Surrogate-model predictions

Formula; Functional; Work of separation W_sep [J/m^2]
CrB4 (100) grown on Ba3SnO (100); surrogate r2SCAN+rVV10; 2.9
VB2 (10-12) grown on hexagonal Co (0001); surrogate r2SCAN+rVV10; 4.2